Surrogate-model predictions

With surrogate r2SCAN+rVV10, we obtain for a CuFeO₂ (011̄2)/Ca₂Si (001) junction a work of separation of 1.4 J/m².